* fluorite CaF2 (110) on a cubic SiC2N4 (100) substrate: ML-r2SCAN+rVV10 with HSE06 band edges valence offset (film less substrate) -2.45 eV
* triclinic CaGe2O5 (010) on a wurtzite-derived Mg2PN3 (100) substrate: ML-r2SCAN+rVV10 with HSE06 band edges valence offset (film less substrate) -2.81 eV
* tetragonal BiOI (001) on a cubic C (100) substrate: ML-r2SCAN+rVV10 with HSE06 band edges valence offset (film less substrate) -0.41 eV
* Pm-3m CsPbF3(110) on P-3m1 HfSe2(0001): ML-r2SCAN+rVV10 with HSE06 band edges valence offset (film less substrate) 0.52 eV
* trigonal SiO2 (01-11) on a ZnV2S6 (001) (C2/m) substrate: ML-r2SCAN+rVV10 with HSE06 band edges valence offset (film less substrate) -3.21 eV
* trigonal Sm2O2S (0001) on a trigonal CaMg2Bi2 (10-11) substrate: ML-r2SCAN+rVV10 with HSE06 band edges (remark: 4f levels left out) valence offset (film less substrate) -3.25 eV
* cubic CdS (110) on an orthorhombic Sr2SnS4 (010) substrate, coincidence cell 2: ML-r2SCAN+rVV10 with HSE06 band edges valence offset (film less substrate) 0.16 eV
* tetragonal CuGaTe2 (110) on a rhombohedral CuRhO2 (01-12) substrate: ML-r2SCAN+rVV10 with HSE06 band edges valence offset (film less substrate) 0.81 eV
* cubic BaSnO3 (100) on a tetragonal InGaP2 (112) [zincblende (110)] substrate: ML-r2SCAN+rVV10 with HSE06 band edges valence offset (film less substrate) -2.03 eV
* C2/m In2Si2O7(010) on I4mm Pb2ZrTiO6(110) [perovskite (100)]: ML-r2SCAN+rVV10 with HSE06 band edges valence offset (film less substrate) -1.72 eV
* tetragonal PtS (110) on a rhombohedral BiAlO3 (11-20) substrate: ML-r2SCAN+rVV10 with HSE06 band edges valence offset (film less substrate) 1.88 eV
* cubic ScN (100) on a cubic Na2S (111) substrate, coincidence cell 2: ML-r2SCAN+rVV10 with HSE06 band edges valence offset (film less substrate) 1.43 eV
* cubic CdS (110) on a wurtz-stannite Cu2ZnSiS4 (110) substrate: ML-r2SCAN+rVV10 with HSE06 band edges valence offset (film less substrate) -0.96 eV
* cubic ZnS (110) on a cubic GaN (100) substrate, coincidence cell 2: ML-r2SCAN+rVV10 with HSE06 band edges valence offset (film less substrate) 0.41 eV
* orthorhombic CrSBr (001) on a hexagonal InN (10-10) substrate: ML-r2SCAN+rVV10 with HSE06 band edges valence offset (film less substrate) -0.81 eV
* trigonal MgBr2 (0001) on a tetragonal BaSrTi2O6 (110) [perovskite (100)] substrate: ML-r2SCAN+rVV10 with HSE06 band edges valence offset (film less substrate) -1.00 eV